Estimated by a model fitted to DFT

Within ML-predicted r2SCAN+rVV10, MgAl₂O₄(100) grown on Ba₂MgWO₆(100) is found to have a work of separation of 2.1 J m⁻².

I4/mcm Ni2B(101) on Pna21 ZnGeN2(100) was studied in ML-predicted r2SCAN+rVV10 (remark: this method failed a lab check: work of separation), where its work of separation equals 2.7 J m⁻².